To the reader: each result here is what a machine-learned model estimates the named functional would give, not a calculation or measurement. Some random noise has been added.

Going by ML-estimated HSE06, the defect-pair binding energy for an interstitial vanadium atom paired with a single W interstitial at nearest-neighbour distance in monoclinic ZrO2 (remark: all defects neutral) should be about 0.6 eV.
We report the ML-estimated HSE06 complex binding energy (sum of the two neutral formation energies minus that of the neutral pair) for wurtzite AlN containing the Ga_Al substitutional defect and a single Ga atom replacing Al as nearest neighbours as 1.04 eV.
Note on a single Al vacancy next to one As atom in place of a host La atom in rhombohedral LaAlO3: pair dissociation energy (energy needed to split the neutral pair into isolated neutral defects) with ML-estimated HSE06 is 4.9 eV.
ML-estimated HSE06 predicts the neutral-state binding energy for a defect pair in LaAlO3 (R-3c) with Li at an interstitial site next to substitutional Nb on the La site to be 2.29 eV.
Estimated pair binding energy (energy of the isolated neutral defects minus that of the neutral pair) for an extra Fe atom between lattice sites immediately neighbouring the O_i defect in rutile SnO2 (ML-estimated HSE06): about 1.6 eV.
Method: ML-estimated HSE06; property: neutral binding energy (referenced to the two isolated neutral defects, positive if pairing is favoured); structure: a single Be atom replacing Ga and substitutional P on the Ga site in adjacent positions in the GaN (P63mc) lattice; value: 3.44 eV.
ML-estimated HSE06 complex binding energy (sum of the two neutral formation energies minus that of the neutral pair) for zircon, ZrSiO4 with Sb at a site normally held by O sitting right next to the Mo interstitial: 3.92 eV.
